Task: estimate the ML-r2SCAN meta-GGA result for MnNb4C4 in I4/m.
Answer: intrinsic resistivity at 300 K 58 uOhm cm

Q: What does ML-r2SCAN meta-GGA give for FeCo$_{16}$Re$_3$Ni$_{12}$ in P4/mmm?
A: The bare plasma frequency ω$_{pl}$ is 3.3 eV.

Task: estimate the ML-r2SCAN meta-GGA result for K$_9$Ta$_2$Nb$_{11}$Ga$_4$O$_{43}$ in P2$_1$.
Answer: hole mass 14 m0

Task: estimate the ML-r2SCAN meta-GGA result for FeCu$_3$Al$_4$(113) in P4/mmm.
Answer: specific surface energy 1.5 J m⁻²

Task: estimate the ML-r2SCAN, quasi-harmonic to first order result for Y$_{30}$Si$_{19}$ in Pbca.
Answer: α$_V$/3 at room temperature (r2SCAN) 10 ×10⁻⁶ K⁻¹

Q: What does ML-r2SCAN+rVV10 give for AgRbHgSiTe$_4$ in I$\bar{4}$?
A: The lattice contribution to the thermal conductivity at room temperature (directional average, single isotope per element, r2SCAN + BTE) is 0.4 W m⁻¹ K⁻¹.

Q: What does ML-r2SCAN meta-GGA give for glassy (Ta$_2$O$_5$)$_{0.493}$(GeO$_2$)$_{0.507}$ (remark: a learned potential made the glass)?
A: The ε$_s$ is 13.

Task: estimate the ML-r2SCAN meta-GGA result for the Mo(Sn) alloy at 400 K.
Answer: free energy change per solute atom on segregation from the bulk to grain boundaries -1.0 eV